Formula  Functional  Specific mass [g/cm³]
amorphous Sc-doped GeO2 (23 cation % Sc)  an ML model of a learned potential  3.5
amorphous Si21.9Al17.2O43.2N17.6  an ML model of a learned potential  2.7
amorphous Al-Ti-Si-Ta-O (cation ratio Al:Ti:Si:Ta = 63:15:13:9)  an ML model of a learned potential  3.6
amorphous Si29.3Ta6.4O43N21.2  an ML model of a learned potential  3.6